Q: What does ML-DD-r2SCANH with spin-orbit coupling give for CsNa$_2$Se$_4$Ta (Ama2)?
A: The DD-r2SCANH minimum direct gap minus fundamental gap is 0.01 eV.

Q: What does ML-r2SCAN give for Ba$_3$Rh$_7$Zn$_2$ (R$\bar{3}$m)?
A: The 700–1350 nm absorption cross section per volume of a sphere in water in the small-particle limit is 4.0 μm²/μm³.

Task: estimate the ML-r2SCAN result for B$_3$F$_4$NaO$_9$Sr$_3$Zn$_3$ (R3m).
Answer: width of the largest phonon bandgap 243 cm⁻¹

Task: estimate the ML-r2SCAN+rVV10 result for Mg2AlMoWO9 (C2/c).
Answer: lattice vibrational free energy at 1000 K -165 meV/atom

Q: What does ML-r2SCAN give for Co$_3$CuO$_8$Si$_2$ (P6$_3$/mmc)?
A: The Δn is 0.04.

Task: estimate the ML-r2SCAN+rVV10 result for Ag$_2$ScSe$_8$Sn$_2$Y (P1).
Answer: estimated derivative of the smallest direct gap with respect to ln V 0.9 eV

Task: estimate the ML-HSE06 result for InIrS (Pmn2$_1$).
Answer: estimated minimum direct band gap 1.2 eV

Q: What does ML-r2SCAN give for Cu3Sc2GaO6 (Cmc21)?
A: The Young's modulus of elasticity is 121 GPa.

Q: What does ML-r2SCAN+rVV10 give for hexagonal ZnS(10$\bar{1}$0) [4H polytype] with a cubic YbHg(110) overlayer?
A: The shortest interfacial contact distance is 2.7 Å.

Q: What does ML-r2SCAN give for BaLu$_2$S$_3$ (P$\bar{3}$m1)?
A: The Young's modulus of elasticity is 115 GPa.

Task: estimate the ML-r2SCAN result for BaGa$_4$Se$_2$Te$_5$V (Pnma).
Answer: net magnetization 0.00 μB per atom

Q: What does ML-r2SCAN give for LaPt$_5$Sn$_2$ (Immm)?
A: The D(E$_F$) with spin-orbit interaction is 0.50 per eV per atom.

Task: estimate the ML-r2SCAN result for a neutral vacancy on the oxygen sublattice in AsO$_4$Sr (I4$_1$/a) (O-rich).
Answer: formation energy of the unrelaxed defect 1.3 eV

Q: What does ML-r2SCAN give for AuTi$_3$ (P4/nmm)?
A: The ε$_2$ at 0.75 eV excluding the intraband (Drude) term is 52.

Q: What does ML-r2SCAN give for the (4 0 $\bar{1}$) face of CaGa$_4$O$_7$ (C2/c)?
A: The estimated electronic band gap of the surface is 2.6 eV.

Task: estimate the ML-r2SCAN result for IrMn$_{15}$W$_{16}$ (Cm).
Answer: energy of cohesion 5.7 eV/atom

Q: What does ML-r2SCAN give for Al$_3$AsSb$_2$U$_4$Y$_2$ (P6$_3$mc)?
A: The D(E$_F$) is 0.50 per eV per atom.

Task: estimate the ML-r2SCAN+rVV10 result for NaHoBi2Cl10 (P212121) (remark: 4f levels left out).
Answer: pressure coefficient of the band gap dE_g/dP -50 meV/GPa

Q: What does ML-r2SCAN give for Bi$_4$IrLi$_2$Rh (P4mm)?
A: The ε$_2$ at 2 eV excluding the intraband (Drude) term is 19.

Task: estimate the ML-r2SCAN result for BaCuSiSr (Amm2).
Answer: absolute spin polarisation at the Fermi level 10 %

Task: estimate the ML-r2SCAN result for BaNi$_2$Zn$_2$ (P4/nmm).
Answer: lowest principal unscreened plasma frequency 2.6 eV

Task: estimate the ML-r2SCAN result for Ge$_2$PdSc$_2$ (P4/mbm).
Answer: elastic stiffness C66 72 GPa

Task: estimate the ML-r2SCAN result for LaO$_8$Ta$_6$ (R$\bar{3}$).
Answer: lattice vibrational free energy at 298 K 26 meV/atom

Q: What does ML-r2SCAN+U give for CoMnO$_8$SbTc (R$\bar{3}$m)?
A: The elastic stiffness C33 is 146 GPa.